Properties predicted by machine learning (not simulated directly).

ML-r2SCAN+rVV10 gives titanium (0001) bonded to Al-terminated vanadium aluminum carbide (0001) (remark: this method failed a lab check) a work of separation (WoS) of 4.05 J/m^2.
ML-r2SCAN+rVV10 gives nickel (001) bonded to hafnium carbide (110) (remark: this method failed a lab check) a work of separation (WoS) of 4.70 J/m^2.
ML-r2SCAN+rVV10 predicts that Zn(0001) on PbF2(110) (fluorite structure) (remark: this method failed a lab check) has a work of separation (WoS) of 0.40 J/m^2.
ML-r2SCAN+rVV10 gives titanium nitride (001) bonded to PtCoO2 (01−12) (remark: this method failed a lab check) a work of separation (WoS) of 2.16 J/m^2.
ML-r2SCAN+rVV10 predicts that Al3Sc(111) on C-ended MoC(0001) (tungsten carbide structure) (remark: this method failed a lab check) has a work of separation (WoS) of 5.42 J/m^2.
ML-r2SCAN+rVV10 predicts that CuPd (110) bonded to TaN-terminated ditantalum nitride (10−11) (remark: this method failed a lab check) has a work of separation (WoS) of 3.03 J/m^2.
ML-r2SCAN+rVV10 gives magnesium (0001) bonded to rutile-type titanium dioxide (100) (remark: this method failed a lab check) a work of separation (WoS) of 1.27 J/m^2.
ML-r2SCAN+rVV10 predicts that Ir(001) on MoSi-ended Mo5Si3(110) (W5Si3 structure) (remark: this method failed a lab check) has a work of separation (WoS) of 5.66 J/m^2.
ML-r2SCAN+rVV10 gives lead (001) bonded to zirconium monosilicide (210) (remark: this method failed a lab check) a work of separation (WoS) of 1.24 J/m^2.
ML-r2SCAN+rVV10 gives Cr(110) on Mo5Si3(101) (W5Si3 structure) (remark: this method failed a lab check) a work of separation (WoS) of 4.34 J/m^2.
ML-r2SCAN+rVV10 predicts that Ag(111) on Mg-ended KMgF3(001) (cubic perovskite structure) (remark: this method failed a lab check) has a work of separation (WoS) of 0.46 J/m^2.
ML-r2SCAN+rVV10 gives lead (001) bonded to strontium molybdate (112) (remark: this method failed a lab check) a work of separation (WoS) of 0.36 J/m^2.
ML-r2SCAN+rVV10 gives Os(0001) on O-ended PtCoO2(01−11) (delafossite structure) (remark: this method failed a lab check) a work of separation (WoS) of 2.83 J/m^2.
ML-r2SCAN+rVV10 predicts that tungsten (110) bonded to MoSi-terminated trimolybdenum silicide (001) (remark: this method failed a lab check) has a work of separation (WoS) of 4.87 J/m^2.
ML-r2SCAN+rVV10 predicts that Ba(110) on MoSi2(110) (molybdenum disilicide structure) (remark: this method failed a lab check) has a work of separation (WoS) of 1.78 J/m^2.
ML-r2SCAN+rVV10 predicts that nickel (001) bonded to molybdenum monocarbide (10−10) (remark: this method failed a lab check) has a work of separation (WoS) of 5.16 J/m^2.